Machine-learning estimates, not calculations

P-3c1 Mg4Nb2O9(0001) on P63/mmc Na3Sb(0001); ML-estimated r2SCAN+rVV10; work of separation: 1.38 J/m²